# Output of a DFT surrogate (not first-principles results)

When Li8VO6 (P63cm, hexagonal) is calculated with ML-r2SCAN+U and HSE06, the static dielectric constant is 8.3.
We ran ML-r2SCAN and r2SCAN+rVV10 on FrTaI6 (C2/c, monoclinic) and found that its static dielectric constant is 12.2.
We ran ML-r2SCAN and r2SCAN+rVV10 on ordered ZnS0.5Se0.5 (P3m1, trigonal) and found that its static dielectric constant is 8.9.
When Na6Li9In3Se2O18 (P-1, triclinic) is calculated with ML-r2SCAN0, the static dielectric constant is 10.4.
When Ca2Cd2P2Se (I422) is calculated with ML-r2SCAN+rVV10, the static dielectric constant is 19.8.
We ran ML-r2SCANh on Mg2Ta3Sb9W3O29 (P31m, trigonal) and found that its static dielectric constant is 23.0.
When Li2ZnGeO4 (Pmn21, orthorhombic) is calculated with ML-r2SCANh, the static dielectric constant is 6.47.
We ran ML-r2SCAN and r2SCAN+rVV10 on Ca2ZnBi2 (Cmc21, orthorhombic) and found that its static dielectric constant is 23.0.